{"compound": "tetragonal LaOF(001) on a cubic PtP2(110) substrate, fit 4", "method": "ML-r²SCAN+rVV10 with HSE06 band edges", "band offset VBM(film) − VBM(substrate) [eV]": -2.07}
{"compound": "film of tetragonal CuAl2(101) on cubic Sc2O3(100)", "method": "ML-r²SCAN+rVV10", "remark": "this method failed a lab check", "work of separation W_sep [J m⁻²]": 1.44}